Estimated by a model fitted to DFT

orthorhombic CaTi₂O₄(001)/rhombohedral BaSnF₆(011̄2) by ML-estimated r2SCAN+rVV10 (remark: this method failed a lab check: work of separation) -> work of separation 2.2 J m-2
R-3c Ti2O3(0001) on R-3m Ca2PI(0001) by ML-estimated r2SCAN+rVV10 (remark: this method failed a lab check: work of separation) -> work of separation 0.5 J m-2
orthorhombic YSi(001)/trigonal ZrTe₂(0001) by ML-estimated r2SCAN+rVV10 -> work of separation 0.9 J m-2
cubic FeCo(110)/cubic ZnGa₂O₄(110) by ML-estimated r2SCAN+rVV10 (remark: this method failed a lab check: work of separation) -> work of separation 1.9 J m-2
Pnma TiSi(110) on P2/c MgWO4(110) by ML-estimated r2SCAN+rVV10 (remark: this method failed a lab check: work of separation) -> work of separation 1.7 J m-2
SiC(100) [F4̄3m]/cubic TiPtGe(100) by ML-estimated r2SCAN+rVV10 -> work of separation 4.6 J m-2
orthorhombic Ru₅Si₃(010)/L12 NbRh₃(100) by ML-estimated r2SCAN+rVV10 -> work of separation 4.8 J m-2
Fm-3m NaF(100) on I41/a CaZnF4(001) by ML-estimated r2SCAN+rVV10 -> work of separation 0.6 J m-2
bcc Li(100)/monoclinic YTaO₄(010) by ML-estimated r2SCAN+rVV10 (remark: this method failed a lab check: work of separation) -> work of separation 0.9 J m-2
cubic ZnSe(110)/MoSi2-type OsAl₂(001) by ML-estimated r2SCAN+rVV10 -> work of separation 1.1 J m-2
orthorhombic Zr₂Se(010)/trigonal Ge₂As₂Te₅(0001) by ML-estimated r2SCAN+rVV10 (remark: this method failed a lab check: work of separation) -> work of separation 1.8 J m-2
cubic SrHg(100)/tetragonal V₈N(100) by ML-estimated r2SCAN+rVV10 -> work of separation 2.6 J m-2